Machine-learning estimates, not calculations

Sb(0001)/Bi₂Se₃(0001) interface / ML-estimated r²SCAN+rVV10 (remark: this method failed a lab check: work of separation) / work of separation W_sep 0.4 J/m²
I4/mmm In(110) on Pmc21 AlInN2(010) [wurtzite (10-10)] / ML-estimated r²SCAN+rVV10 (remark: this method failed a lab check: work of separation) / work of separation W_sep 1.6 J/m²
Ta₂AlC(0001)/AgInO₂(01-12) interface / ML-estimated r²SCAN+rVV10 (remark: this method failed a lab check: work of separation) / work of separation W_sep 3.2 J/m²
V(100)/Si(100) interface / ML-estimated r²SCAN+rVV10 (remark: this method failed a lab check: work of separation) / work of separation W_sep 4.1 J/m²
Ni₃P(110)/GdSb(100) interface / ML-estimated r²SCAN+rVV10 / work of separation W_sep 1.9 J/m²
Ta(110) coating on baryte-structured BaSO₄(100) / ML-estimated r²SCAN+rVV10 (remark: this method failed a lab check: a work of adhesion's change between two substrates) / work of separation W_sep 0.8 J/m²
Cu(001) coating on GeO₂(101) (rutile type) / ML-estimated r²SCAN+rVV10 (remark: this method failed a lab check: a work of adhesion's change between two substrates) / work of separation W_sep 1.7 J/m²
Fm-3m HoAs(100) on Pm-3m LuPd(111) / ML-estimated r²SCAN+rVV10 / work of separation W_sep 1.8 J/m²
R-3m Ti8C5(01-12) on I-42d AgInS2(101) / ML-estimated r²SCAN+rVV10 (remark: this method failed a lab check: work of separation) / work of separation W_sep 2.5 J/m²
PaN(100)/TaC(100) interface / ML-estimated r²SCAN+rVV10 / work of separation W_sep 2.1 J/m²
Pm-3m LaPd3(100) on Fm-3m Ag(111) / ML-estimated r²SCAN+rVV10 / work of separation W_sep 2.5 J/m²
P4/mmm MnPt(101) on Fm-3m LiF(100) / ML-estimated r²SCAN+rVV10 (remark: this method failed a lab check: work of separation) / work of separation W_sep 0.5 J/m²
Mo₂C(010)/CrB₄(001) interface / ML-estimated r²SCAN+rVV10 / work of separation W_sep 5.6 J/m²
I4/mcm Hf2Si(101) on C2/m CuAl(11-2) / ML-estimated r²SCAN+rVV10 / work of separation W_sep 3.5 J/m²
HfRu(110)/Bi₂TeO₅(100) interface / ML-estimated r²SCAN+rVV10 (remark: this method failed a lab check: work of separation) / work of separation W_sep 2.7 J/m²
Ti₈C₅(01-12)/WC(10-10) interface / ML-estimated r²SCAN+rVV10 / work of separation W_sep 4.2 J/m²
Cu₃Sn(001)/TiO₂(100) [P4₂/mnm] interface / ML-estimated r²SCAN+rVV10 (remark: this method failed a lab check: work of separation) / work of separation W_sep 0.4 J/m²
C2 Ni5Ge3(100) on Fm-3m Ca(111) / ML-estimated r²SCAN+rVV10 / work of separation W_sep 2.5 J/m²
Cs(110)/Pt₃Ge(112) interface / ML-estimated r²SCAN+rVV10 / work of separation W_sep 1.4 J/m²
Ir₂P(100)/Bi₂Al₄O₉(001) interface / ML-estimated r²SCAN+rVV10 (remark: this method failed a lab check: work of separation) / work of separation W_sep 1.1 J/m²
Cu₂ZnSnS₄(001)/K₃OI(100) interface / ML-estimated r²SCAN+rVV10 / work of separation W_sep 1.4 J/m²
Fm-3m Pt(100) on P63/mmc Hf(0001) / ML-estimated r²SCAN+rVV10 / work of separation W_sep 7 J/m²
ZrMo₂(111)/CaMg₂Sb₂(0001) interface / ML-estimated r²SCAN+rVV10 (remark: this method failed a lab check: work of separation) / work of separation W_sep 2.4 J/m²
YIr₂(110)/Ti₂GaN(0001) interface / ML-estimated r²SCAN+rVV10 / work of separation W_sep 5.1 J/m²
Pd₄S(110)/Ti₅Te₄(110) interface / ML-estimated r²SCAN+rVV10 / work of separation W_sep 2.2 J/m²
perovskite CaSnO₃(010)/CaF₂(110) interface / ML-estimated r²SCAN+rVV10 / work of separation W_sep 1.2 J/m²
PaAs(100)/Fe₂B(101) interface / ML-estimated r²SCAN+rVV10 / work of separation W_sep 3.4 J/m²
Fm-3m Al(110) on P-6m2 TaN(10-10) / ML-estimated r²SCAN+rVV10 / work of separation W_sep 2.2 J/m²
GaAs(100)/Sr₂ZnN₂(001) interface / ML-estimated r²SCAN+rVV10 / work of separation W_sep 1.4 J/m²
ThN(111)/Mo₃Ga(111) interface / ML-estimated r²SCAN+rVV10 / work of separation W_sep 3.6 J/m²
BAs(111)B/RbDyO₂(0001) interface / ML-estimated r²SCAN+rVV10 / work of separation W_sep 0.6 J/m²
NaNO₃(0001)/Y₆WO₁₂(10-11) interface / ML-estimated r²SCAN+rVV10 / work of separation W_sep 0.7 J/m²